Surrogate-model predictions

LuIr₂ (100) [Fd3̄m]/Mo (111) [Im3̄m] was studied in ML-estimated r2SCAN+rVV10, where its ideal work of separation equals 4.6 J m-2.
Within ML-estimated r2SCAN+rVV10, NiF₂ (110) [P4₂/mnm]/ZrS₃ (001) [P2₁/m] is found to have an ideal work of separation of 0.2 J m-2.
Within ML-estimated r2SCAN+rVV10, Cd (0001) on TiAl-terminated Ti₃AlN (001) (remark: this method has passed no lab check, and failed one on pairs that react) is found to have an ideal work of separation of 1.7 J m-2.
BaGeO₃ (001) [P2₁2₁2₁]/MgTe (101̄0) [P6₃mc] was studied in ML-estimated r2SCAN+rVV10, where its ideal work of separation equals 0.7 J m-2.
Within ML-estimated r2SCAN+rVV10, LaMg₃ (110) [Fm3̄m]/BN (110) [F4̄3m] (remark: this method failed a lab check: work of separation) is found to have an ideal work of separation of 1.3 J m-2.
Mo (110) [Im3̄m]/CaTe (100) [Fm3̄m] was studied in ML-estimated r2SCAN+rVV10 (remark: this method failed a lab check: work of separation), where its ideal work of separation equals 1.4 J m-2.
HfRu (100) [Pm3̄m]/YSi₂ (101̄0) [P6/mmm] was studied in ML-estimated r2SCAN+rVV10, where its ideal work of separation equals 4.5 J m-2.
Within ML-estimated r2SCAN+rVV10, Ag(111) on NiSi(111) (MnP structure) (remark: this method has passed no lab check, and failed one on pairs that react) is found to have an ideal work of separation of 2.2 J m-2.
Within ML-estimated r2SCAN+rVV10, C2/m CoGe(100) on Fm-3m Rh(100) is found to have an ideal work of separation of 3.9 J m-2.
ZnF₂ (110) [P4₂/mnm]/BAs (110) [F4̄3m] was studied in ML-estimated r2SCAN+rVV10, where its ideal work of separation equals 0.7 J m-2.
LaCuO₃ (011̄2) [R3̄c]/Cu₃TaSe₄ (110) [P4̄3m] was studied in ML-estimated r2SCAN+rVV10 (remark: this method failed a lab check: work of separation), where its ideal work of separation equals 1 J m-2.
Within ML-estimated r2SCAN+rVV10, Pm-3n Nb3Pt(110) on P2/c ScTaO4(110) (remark: this method failed a lab check: work of separation) is found to have an ideal work of separation of 2.7 J m-2.